amorphous SiLaMgTaOxNy (Si:La:Mg:Ta = 52:36:7:5, O:N = 85:15)
functional: an ML model of a learned potential
mass density: 4.50 g cm⁻³

TiTaB2 (Pmc21)
functional: ML-DFT-r2SCAN
intrinsic resistivity at 300 K: 12.3 μΩ-cm

monolayer BiOBr on Pd(110)
functional: ML-r²SCAN+rVV10 with HSE06 band edges
remark: this method failed a lab check
Schottky barrier to the conduction band: -0.22 eV

Fe2Rh4NiSn3 (R-3m)
functional: ML-DFT-r2SCAN
ΔE_f: -0.29 eV/atom

AgMg2AlTe4 (I-42m), (102) surface plane
functional: ML-r²SCAN+rVV10
ionization potential: 5.60 eV

AlZn2Ga8Cu2Au6 (P4/mmm)
functional: ML-DFT-r2SCAN
bulk modulus B_0: 102 GPa

Cu3In (Pm-3n)
functional: ML-DFT-r2SCAN
remark: without LO-TO splitting
highest Γ-point phonon frequency: 223 cm^-1

GaAl4Sb5 (Imm2), (110) surface plane
functional: ML-DFT-r2SCAN
surface energy: 0.64 J m-2

CdBi6O4(PO4)4 (P-1), Cd-on-Bi antisite
functional: ML-DD-RSH-CAM
remark: further charges may be stable
trap level E_t − E_v (+/0): 1.19 eV

amorphous Zr86Ta14 oxide
functional: ML-r²SCAN+rVV10
remark: a learned potential made the glass
mass density: 5.96 g cm⁻³

amorphous Zr0.71Mg0.17Si0.12O1.83
functional: ML-DFT-r2SCAN
remark: a learned potential made the glass
total dielectric constant (electronic + ionic): 19.2

Cu(PF6)F (Imma), V(Cu) migration, ion charge: 2, path: the easiest
functional: ML-r²SCAN on a learned potential's paths
migration energy ΔE_m: 1.34 eV

Rb2GeW3O12 (C2)
functional: ML-DFT-r2SCAN
CBM effective mass: 3.2 m_e

C8H18Cl2Cu2S2 (P21/c)
functional: ML-DFT-HSE06
predicted bandgap: 4.82 eV

Ti2(CN2)N2 (C2/m)
functional: ML-TASK
predicted bandgap: 1.56 eV

Ta(110)–1L SnSe2 interface
functional: ML-r²SCAN+rVV10 with HSE06 band edges
remark: this method failed a lab check
Schottky barrier to the conduction band: 0.61 eV

LaScGa6N8 (Cm), Sc vacancy
functional: ML-r²SCAN with HSE06 band edges
remark: further charges may be stable
trap level E_t − E_v (0/−): 1.61 eV

rhombohedral ZnCO3(10-14)/orthorhombic MgTe2O5(010) heterojunction
functional: ML-r²SCAN+rVV10 with HSE06 band edges
VBO (ZnCO3 − MgTe2O5): -1.63 eV

Sn3P (P-4m2), V(Sn) migration, path: the easiest
functional: ML-r²SCAN on a learned potential's paths
migration energy ΔE_m: 0.34 eV

LaO2Mg3 (P4/mmm)
functional: ML-DFT-r2SCAN
bulk modulus B_0: 78 GPa

Rb4OTe (Cmcm)
functional: ML-DFT-r2SCAN
electronic dielectric permittivity ε_el (r2SCAN meta-GGA): 3.43

CaMg2Si2 (I4/mmm)
functional: ML-DFT-r2SCAN
intrinsic resistivity at 300 K: 35.5 μΩ-cm

V3BrCl7 (Cm)
functional: ML-r²SCAN+U+rVV10
hole effective mass: 8.4 m_e

MnGaAlTe4 (P-1)
functional: ML-r²SCAN+rVV10
rigidity modulus: 14.0 GPa